# A fitted model's guesses for real and hypothetical materials (not simulated directly)

Within ML-r2SCAN+rVV10, tetragonal NiSnAs₂ in #122 is found to have a mean linear thermal expansion at 300 K of 7.1 ppm/K.
Within ML-r2SCAN, quasi-harmonic to first order, tetragonal Sc₂MoO₆ in #136 is found to have a mean linear thermal expansion at 300 K by r2SCAN of 6.0 10⁻⁶/K.
SrLaNiO2(BO3) in P4bm was studied in ML-r2SCAN, quasi-harmonic to first order, where its mean linear thermal expansion at 300 K by r2SCAN equals 11.7 10⁻⁶/K.
orthorhombic HfZr₂N₂ in #71 was studied in ML-r2SCAN, where its mean linear thermal expansion at 300 K equals 5.8 ppm/K.
Within ML-r2SCAN, quasi-harmonic to first order, tetragonal CsLi₄Ca₄(AsO₄)₄F in #82 is found to have a mean linear thermal expansion at 300 K by r2SCAN of 16.3 10⁻⁶/K.
Within ML-r2SCAN, quasi-harmonic to first order, monoclinic La₄YGa₁₄Ni₃Pt₈ in #10 is found to have a mean linear thermal expansion at 300 K by r2SCAN of 11.7 10⁻⁶/K.
Within ML-r2SCAN, quasi-harmonic to first order, tetragonal Pr₂MoC₂ in #136 is found to have a mean linear thermal expansion at 300 K by r2SCAN of 6.5 10⁻⁶/K.
SrPd3Ge in Imma was studied in ML-r2SCAN, quasi-harmonic to first order, where its mean linear thermal expansion at 300 K by r2SCAN equals 13.0 10⁻⁶/K.
triclinic BaMg₂SnHgTe₅ in #1 was studied in ML-r2SCAN+rVV10, where its mean linear thermal expansion at 300 K equals 10.6 ppm/K.
Hf4Sn2AuN in P-3m1 was studied in ML-r2SCAN, quasi-harmonic to first order, where its mean linear thermal expansion at 300 K by r2SCAN equals 9.5 10⁻⁶/K.
Within ML-r2SCAN+rVV10, quasi-harmonic to first order, Na2Li2NbO4 in I4mm is found to have a mean linear thermal expansion at 300 K by r2SCAN of 20.5 10⁻⁶/K.
Within ML-r2SCAN, quasi-harmonic to first order, tetragonal Mg₁₂Ti₃Ga₂Sn₃ in #123 is found to have a mean linear thermal expansion at 300 K by r2SCAN of 15.5 10⁻⁶/K.